Estimates for ideal, clean interfaces

Formula & Theory & Remark & W$_{sep}$ [J/m2] \\
\hline
I-4 Cu2ZnSnS4(100) on I41/a CaZnF4(001) & ML-estimated r²SCAN+rVV10 & - & 0.45 \\
tetragonal ZrS(001) deposited on fcc Ag(111) & ML-estimated r²SCAN+rVV10 & - & 0.94 \\
trigonal Ti$_2$O(01$\bar{1}$1) deposited on rhombohedral Sb$_2$Te$_3$(0001) & ML-estimated r²SCAN+rVV10 & this method failed a lab check: work of separation & 1.69 \\
TaN(10$\bar{1}$0) (P$\bar{6}$m2) deposited on cubic Ca(100) & ML-estimated r²SCAN+rVV10 & - & 2.11 \\
B2 TiTc(100) deposited on cubic BaMoO$_3$(111) & ML-estimated r²SCAN+rVV10 & - & 3.61 \\
bcc Ra(110) deposited on triclinic HfZrO$_4$(001) [baddeleyite (001)] & ML-estimated r²SCAN+rVV10 & this method failed a lab check: work of separation & 0.92 \\
kagome CoSn(10$\bar{1}$0) deposited on Heusler Co$_2$FeSi(110) & ML-estimated r²SCAN+rVV10 & - & 3.45 \\
hexagonal Hf$_5$Al$_3$N(0001) deposited on rhombohedral Sr$_2$NI(0001) & ML-estimated r²SCAN+rVV10 & this method failed a lab check: work of separation & 0.61 \\
interface between Sn(100) and ZrO$_2$(001) (baddeleyite type) & ML-estimated r²SCAN+rVV10 & this method failed a lab check: a work of adhesion's change between two substrates & 0.62 \\
MAX-phase Ti$_2$GaN(10$\bar{1}$1) deposited on orthorhombic CrSBr(001) & ML-estimated r²SCAN+rVV10 & this method failed a lab check: work of separation & 0.43 \\
fcc Cu(111) deposited on tetragonal TiAl(101) & ML-estimated r²SCAN+rVV10 & - & 3.53 \\
α-V$_3$S(101) deposited on orthorhombic Nb$_2$C(100) & ML-estimated r²SCAN+rVV10 & - & 4.27 \\